Surrogate-model predictions for materials that may not exist (not simulated directly)

Crystal & Space group & Functional & Remark & Result \\
\hline
amorphous Ga0.8Ba0.2O1.4 on monolayer MoS2 & - & ML-r2SCAN with hybrid band edges & a learned potential made the glass; this method failed a lab check & conduction-band offset ΔE$_{c}$ (insulator relative to the semiconductor) 1.4 eV \\
(112)-oriented Al$_{2}$Sr$_{3}$Sb$_{2}$ surface & #71 & ML-PBEsol & - & work function 3.3 eV \\